Estimates, from a fitted model

ML-estimated enthalpy of formation [eV/atom]:
Cs2NaYbCl6 | -2.46
Sr8Ir2I6O33 | -1.56
Cu3Se2O9 | -0.81
Mg3Al14As4C9 | -0.36
IrW3O8 | -1.85
Rb2Cd2PdBr8 | -1.21
ErGe0.6012Si1.0688 | -0.69
Sr2VAsS7 | -1.20